Nb₃AsO₁₀ [C2/m, no. 12] / ML-r2SCAN+U+rVV10 / ΔEf -2.49 eV atom⁻¹
Zr₂MnCo₂CuBi₂ [P4̄m2, no. 115] / ML-r²SCAN / predicted energy gap 0.00 eV
Sc₂Cu₃Zn₈Ni₆ [R3̄m, no. 166] / ML-r²SCAN / electrical resistivity at 300 K 19.7 μΩ·cm
Mn₂AuRu [P4/mmm, no. 123], (001) surface / ML-r²SCAN / work function φ 4.44 eV